Surrogate-model predictions for real and hypothetical materials.

At the ML-r2SCAN+U and HSE06 level, Mn9Si3Pd3PtO32 in R-3m shows a static dielectric constant of 12.3.
At the ML-DFT-r2SCAN level, Cu4Si2SeS5 in P1 shows a static dielectric constant of 9.7.
According to ML-DFT-r2SCAN, Rb2NaInO3 in Cmme has a static dielectric constant of 10.1.
According to ML-r2SCAN and r2SCAN+rVV10, Cs2LaPuS4 in P2/m has a static dielectric constant of 12.9.
According to ML-r2SCAN and r2SCAN+rVV10, Sr4SnN4 in P-1 has a static dielectric constant of 16.8.
At the ML-PBEsol+U level, PdSc2O4 in P-1 shows a static dielectric constant of 17.1.
At the ML-r2SCAN and r2SCAN+rVV10 level, Sr2SiS4 in Pnma shows a static dielectric constant of 7.8.
According to ML-r2SCAN and r2SCAN+rVV10, BiAsN in C2/m has a static dielectric constant of 21.6.